Machine-learning estimates, not calculations

Within ML-predicted r2SCAN, Be_Zr bound to a nearest-neighbour Zr vacancy, q = -6 in ZrO2 (monoclinic) is found to have an energy barrier for diffusion (excluding formation) of 1.84 eV.
Within ML-estimated r2SCAN, Sr on the Si site paired with a Si vacancy in the +2 charge state in SiC (4H) is found to have a kinetic barrier to long-range diffusion of 4.8 eV.
Cr_int, q = +2 in GaAs [F-43m] (zinc-blende) was studied in surrogate HSE06, where its hopping barrier for long-range diffusion equals 0.77 eV.
Within ML-HSE06, Cr on interstitial sites with charge +2 in Y3Al5O12 [Ia-3d] (garnet) is found to have a hopping barrier for long-range diffusion of 0.89 eV.
Within ML-predicted HSE06, W(Al) diffusing via V(Al) [0] in θ-Al2O3 is found to have a migration enthalpy of 3.31 eV.
Within surrogate HSE06, vacancy-assisted P on O sites (with V_O) with charge -1 in Ga2O3 (β-phase) is found to have a long-range migration barrier of 3.87 eV.
Within estimated r2SCAN, Ga_int [-1] in AlAs (zinc-blende) is found to have a hopping barrier for long-range diffusion of 1.04 eV.
Vanadium interstitial migration in InP [F-43m] (zinc-blende, q = +1) was studied in ML-predicted HSE06, where its migration barrier equals 1.06 eV.
The -2 state of the La_C-V_C pair in diamond was studied in estimated r2SCAN, where its kinetic barrier to long-range diffusion equals 8.85 eV.
Within ML-HSE06, the Fe interstitial, q = +3 in ZnTe [F-43m] (zinc-blende) is found to have a migration barrier of 0.83 eV.
Ru_i with charge +1 in GaN [P63mc] (wurtzite) was studied in estimated r2SCAN, where its migration barrier equals 1.24 eV.
Within estimated r2SCAN, Sc hopping via vacancies in Cu [Fm-3m] (fcc, on Cu's site, paired with a vacancy of Cu) is found to have a migration energy of 0.83 eV.